Machine-learning estimates, not calculations

Q: What does estimated HSE06 give for the nearest-neighbour configuration of a single Co interstitial and Fe substituting for Ga in α-GaN?
A: The association energy for Fe_Ga(0) + Co_i(+2) → Fe_Ga–Co_i(+2) is 0.37 eV.

Q: What does ML-estimated HSE06 give for substitutional Au on the C site immediately neighbouring substitutional As on the Si site in 4H-SiC in P63mc?
A: The binding energy evaluated at the conduction band's bottom is 2.11 eV.

Task: estimate the estimated HSE06 result for Be on Si's site next to interstitial O in α-quartz SiO2 in P3221.
Answer: binding energy evaluated at mid-gap 1.3 eV

Task: estimate the estimated HSE06 result for a nearest-neighbor pair of a Mn_i interstitial and a Si_N substitution in bulk hexagonal BN.
Answer: pair binding energy (Si_N(-1) + Mn_i(0) → Si_N–Mn_i(-1)) 1.12 eV

Q: What does ML-estimated HSE06 give for F on O's site next to Mo on Hf's site in monoclinic HfO2?
A: The association energy for F_O(+1) + Mo_Hf(0) → F_O–Mo_Hf(+1) is -0.01 eV.

Q: What does estimated HSE06 give for the F_S-O_i complex in 2H-MoS2?
A: The energy released by the reaction F_S(+1) + O_i(0) → F_S–O_i(+1) is 0.5 eV.

Task: estimate the estimated HSE06 result for a nearest-neighbor pair of a Cu interstitial and a Li atom occupying a Zn site in wurtzite ZnO.
Answer: binding energy for E_F pinned at the conduction band's bottom 1.06 eV

Q: What does surrogate HSE06 give for an aluminum atom occupying a scandium site next to a vacant scandium site in cubic Sc2O3?
A: The binding energy (positive if they attract) (Al_Sc(0) + v_Sc(0) → Al_Sc–v_Sc(0)) is 0.61 eV.

Q: What does ML-predicted HSE06 give for strontium substituting for beryllium next to tellurium in place of one oxygen atom in wurtzite BeO?
A: The binding energy of the pair in charge state -2 is 1.99 eV.

Task: estimate the ML-HSE06 result for the O monovacancy directly beside substitutional Si on the O site in tetragonal SrTiO3 in I4/mcm.
Answer: binding energy (positive if they attract) (Fermi level at the host's own trapped hole's level) -0.04 eV

Task: estimate the ML-estimated HSE06 result for a complex of the N_i defect and substitutional Mg on the Sn site at nearest-neighbour separation in rutile SnO2 in P42/mnm.
Answer: charge-neutral pair binding energy 4.01 eV

Task: estimate the ML-predicted HSE06 result for N substituting for O paired with Sc on the Hf site in hafnon (HfSiO4).
Answer: complex binding energy, N_O(0) + Sc_Hf(-1) → N_O–Sc_Hf(-1) 0.05 eV

Q: What does ML-predicted HSE06 give for a nearest-neighbor pair of a Be interstitial and a Zn_Si substitution in silicon?
A: The binding energy for all-neutral constituents is 2.4 eV.

Task: estimate the ML-predicted HSE06 result for a complex of an Y_Sn substitution and a Li_i interstitial in litharge-type SnO.
Answer: binding energy (positive if they attract) (Y_Sn(+1) + Li_i(+1) + 2 e⁻ → Y_Sn–Li_i(0)) -0.26 eV

Task: estimate the ML-HSE06 result for a Lu atom occupying a Ca site paired with Ta replacing a Ca atom in fluorite CaF2.
Answer: fixed-charge binding energy for Lu_Ca(+1) + Ta_Ca(+3) → Lu_Ca–Ta_Ca(+4) -0.9 eV

Task: estimate the estimated HSE06 result for the Cl-on-O substitution immediately neighbouring the Li-on-Ga substitution in β-Ga2O3.
Answer: binding energy (positive if they attract) (Cl_O(+1) + Li_Ga(+1) → Cl_O–Li_Ga(+2)) 0.79 eV

Q: What does ML-estimated HSE06 give for Cd on the Ge sublattice next to the As_Ge substitutional defect in rutile GeO2?
A: The Fermi-level-dependent binding energy at the valence band's top is 0.16 eV.

Q: What does ML-HSE06 give for the Ba_In-Mg_Ga pair in crystalline InGaZnO4, with Ga and Zn ordered in rows?
A: The binding energy of the 0 complex is 0.53 eV.

Task: estimate the surrogate HSE06 result for substitutional Cl on the O site with a vacant O site as its nearest neighbour in ceria (CeO2) in Fm-3m.
Answer: neutral complex dissociation energy 0.3 eV

Q: What does ML-estimated HSE06 give for one Hf atom in place of a host Ga atom as a nearest neighbour of Se substituting for As in zinc-blende GaAs in F-43m?
A: The pair binding energy for a Fermi level at the valence band's top is -0.35 eV.

Task: estimate the ML-predicted HSE06 result for the V_As defect immediately neighbouring O substituting for As in CuAu-I ordered InGaAs2 (an ordered alloy).
Answer: binding energy associated with O_As(+1) + v_As(+1) + 2 e⁻ → O_As–v_As(0) 0.35 eV

Q: What does estimated HSE06 give for the Mg_Y-C_i complex in bixbyite Y2O3?
A: The binding energy of the pair in charge state +1 is 1.8 eV.

Q: What does ML-estimated HSE06 give for the nearest-neighbour pair of a single O interstitial and Al at a site normally held by Si in β-Si3N4?
A: The binding energy (positive if they attract) (Al_Si(0) + O_i(+1) → Al_Si–O_i(+1)) is 0.81 eV.

Task: estimate the ML-estimated HSE06 result for the first-neighbour pair formed by a single Ni interstitial and Na at an interstitial site in monoclinic ZrO2.
Answer: fixed-charge binding energy for Na_i(+1) + Ni_i(+1) → Na_i–Ni_i(+2) -0.06 eV